- LaSi2 on GaN (10-10): ML-r²SCAN with HSE06 band edges (remark: this method failed a lab check) Schottky barrier to the conduction band 0.75 eV